Crystal; Space group; Method; Bulk resistivity at room temperature [μΩ-cm]
SiSn₂₄Ge₇C₈; P6/mmm, no. 191; ML-r²SCAN; 50
K₆PtAs₂; R3̄m, no. 166; ML-r²SCAN; 86
TaAl2Ge; I4/mmm; ML-r²SCAN; 22.0
GaSn₂B₆; P6/mmm, no. 191; ML-r²SCAN; 7.4
TiFeCoNi; R3m, no. 160; ML-r²SCAN; 29.6
HfMnSb; P2/m, no. 10; ML-GGA-PBEsol; 129
LaRh₂; P6/mmm, no. 191; ML-r²SCAN; 30.4
MoPd₇; I4/mmm, no. 139; ML-r²SCAN; 25.2
DyZn4; Cmcm; ML-r²SCAN; 21.7
Co₄AlN₅; I4̄, no. 82; ML-GGA-PBEsol; 38.9
Zr₂WGe₂; P4/mbm, no. 127; ML-r²SCAN; 42.1
NiPdSb₂; P3̄m1, no. 164; ML-r²SCAN; 10.9
Ni₃PtSe₄; P4/mmm, no. 123; ML-r²SCAN; 31.8
VRu₃Si₂; P4/mmm, no. 123; ML-r²SCAN; 19.5
Mn₂AuSe₄; Fd3̄m, no. 227; ML-r²SCAN; 96
Ta₄Zn₈Ni₃Ir₉; Pmc2₁, no. 26; ML-r²SCAN; 40.5
YPd₃B₂; P6/mmm, no. 191; ML-r²SCAN; 42.5
HfTi₂AlC; P4/mmm, no. 123; ML-r²SCAN; 42.4
Ti8N5; R-3m; ML-r²SCAN; 59
V3CoB3; P-42m; ML-r²SCAN; 32.2
ThNi₂Pt₂; I4/mmm, no. 139; ML-r²SCAN; 21.6
Nb2CuAl3; P63/mmc; ML-r²SCAN; 22.5
EuHF; R3̄m, no. 166; ML-r²SCAN; 41.2
TaAl; P2/m, no. 10; ML-r²SCAN; 17.0
CaRh₂Ge₂; I4/mmm, no. 139; ML-GGA-PBEsol; 13.4
LaAl₁₂Co₁₈Pt₇Rh₃; Im3̄, no. 204; ML-r²SCAN; 28.8
Sc₂MgFe; P4/mmm, no. 123; ML-r²SCAN; 25.0
Sc₄Zr₂TaWOs₈; P4/mmm, no. 123; ML-r²SCAN; 5.9
BaLa₂Se₃; P3̄m1, no. 164; ML-PBEsol + SOC; 36.1
CePt2In; P63/mmc; ML-r²SCAN; 33.5
CaGa; Cmcm, no. 63; ML-r²SCAN; 41.6
Er₆C₃Te₂; P3̄m1, no. 164; ML-r²SCAN; 95